ML estimates for known or invented materials (not simulated directly).

- Ir4BeSe8 [#221]: ML-DFT-r2SCAN shear modulus of elasticity 62 GPa